These calculated values have been blurred a little, so none is exact

1. theta-aluminum(III) oxide (C2/m, #12), complex formed by a missing aluminum atom and a fluorine atom occupying an oxygen lattice site: approximate HSE transition level above valence band (+1/0) -0.08 eV